{"compound": "amorphous Si20As20Te8Se52", "method": "ML-r2SCAN", "remark": "a learned potential made the glass", "static relative permittivity εr": 8.1}
{"compound": "Cs2GeO2S", "space_group": "P4mm, No. 99", "method": "ML-DD-r2SCANH with spin-orbit coupling", "predicted energy band gap [eV]": 5.58}
{"compound": "amorphous 70.1SnO2·19.5Ta2O5·10.4In2O3", "method": "ML-r2SCAN with HSE06's shift", "remark": "a learned potential made the glass; this method failed a lab check", "predicted optical band gap (Tauc) [eV]": 3.44}
{"compound": "Cs2Rb4CaV2O8Te", "space_group": "P-3m1, No. 164", "system": "N-on-Te substitution", "method": "ML-r2SCAN with HSE06 band edges", "remark": "further charges may be stable", "ε(1−/0) − Ev [eV]": 1.62}